formula  space group  method  result
RbIn(CO3)2  R-3  ML-r²SCAN+SOC  conduction band spin-splitting energy 0.0 meV
Al3Ca9O2  Pnc2, orthorhombic  ML-DFT (r2SCAN)  mean vibrational frequency 183 cm-1
LuRbF4  Cmcm, orthorhombic  ML-hybrid DFT (HSE06)  predicted min. direct gap 7.93 eV
Y2Tl2P4Se3S9  P1  ML-r²SCAN+rVV10  heat capacity per unit mass at constant volume and 298 K 0.353 J g⁻¹ K⁻¹